Estimates for ideal, clean interfaces

hexagonal TaB2(0001) grown on tetragonal ZrAl3(101)
functional: ML-predicted r²SCAN+rVV10
work of separation per unit area: 4.1 J m⁻²

Y(0001) deposited on NiGe(111) (MnP structure)
functional: ML-predicted r²SCAN+rVV10
remark: this method has passed no lab check, and failed one on pairs that react
interface separation energy: 3.1 J m⁻²

tetragonal NbP(001) grown on orthorhombic CuTe(001)
functional: ML-predicted r²SCAN+rVV10
work of separation per unit area: 2.2 J m⁻²

orthorhombic Pt2Ge3(100) grown on hexagonal NbSe2(0001)
functional: ML-predicted r²SCAN+rVV10
work of separation per unit area: 1.7 J m⁻²

Ba(110) deposited on La2O3(0001) (A-type sesquioxide structure)
functional: ML-predicted r²SCAN+rVV10
remark: this method failed a lab check: a work of adhesion's change between two substrates
interface separation energy: 0.8 J m⁻²

hexagonal Mg(10-10) grown on tetragonal WO3(001)
functional: ML-predicted r²SCAN+rVV10
remark: this method failed a lab check: work of separation
work of separation per unit area: 2.1 J m⁻²

tetragonal AgInS2(110) grown on cubic Ba2MgWO6(110)
functional: ML-predicted r²SCAN+rVV10
work of separation per unit area: 0.7 J m⁻²

L10 NbIr(101) grown on tetragonal TaP(001)
functional: ML-predicted r²SCAN+rVV10
work of separation per unit area: 4.8 J m⁻²